Machine-learning estimates, not calculations

{"formula": "Pm-3m PrCd(110) on I4/mmm TiH2(101)", "xc": "ML-r2SCAN+rVV10", "work of separation [J/m^2]": 1.66}
{"formula": "CuAu3 (110)/LaCuO3 (01-12) interface", "xc": "ML-r2SCAN+rVV10", "work of separation [J/m^2]": 2.33}
{"formula": "TbMg (100)/tetragonal YSi2 (101) interface", "xc": "ML-r2SCAN+rVV10", "work of separation [J/m^2]": 2.65}
{"formula": "CuGaS2 (110)/K2O (110) interface", "xc": "ML-r2SCAN+rVV10", "work of separation [J/m^2]": 1.09}
{"formula": "PrCd (111)/NdGaO3 (110) interface", "xc": "ML-r2SCAN+rVV10", "remark": "this method failed a lab check: work of separation", "work of separation [J/m^2]": 1.99}
{"formula": "TaSi2 (10-10)/PdGa (100) interface", "xc": "ML-r2SCAN+rVV10", "work of separation [J/m^2]": 2.91}
{"formula": "Sb (0001)/BaMg2P2 (0001) interface", "xc": "ML-r2SCAN+rVV10", "remark": "this method failed a lab check: work of separation", "work of separation [J/m^2]": 0.62}
{"formula": "Nb3Sn (110)/cubic ZrO2 (110) interface", "xc": "ML-r2SCAN+rVV10", "remark": "this method failed a lab check: work of separation", "work of separation [J/m^2]": 2.47}
{"formula": "CuAl2 (110)/Cs2O (10-14) interface", "xc": "ML-r2SCAN+rVV10", "remark": "this method failed a lab check: work of separation", "work of separation [J/m^2]": 1.31}
{"formula": "Be (0001) on X1 oxyorthosilicate-structured La2SiO5 (100)", "xc": "ML-r2SCAN+rVV10", "remark": "this method failed a lab check: a work of adhesion's change between two substrates", "work of separation [J/m^2]": 1.11}
{"formula": "HfRu (100)/Sr2Nb5O9 (001) interface", "xc": "ML-r2SCAN+rVV10", "work of separation [J/m^2]": 2.53}
{"formula": "TaSi2 (10-10)/CdF2 (110) interface", "xc": "ML-r2SCAN+rVV10", "remark": "this method failed a lab check: work of separation", "work of separation [J/m^2]": 2.13}
{"formula": "Im-3m Na(100) on Fd-3m Ge(110)", "xc": "ML-r2SCAN+rVV10", "remark": "this method failed a lab check: work of separation", "work of separation [J/m^2]": 1.48}
{"formula": "YGe (001)/Sr (0001) interface", "xc": "ML-r2SCAN+rVV10", "work of separation [J/m^2]": 1.28}
{"formula": "P6/mmm VB2(10-11) on P-6m2 WC(10-10)", "xc": "ML-r2SCAN+rVV10", "work of separation [J/m^2]": 3.8}
{"formula": "R-3m HgIn(10-14) on Pnma Co2Si(100)", "xc": "ML-r2SCAN+rVV10", "work of separation [J/m^2]": 2.63}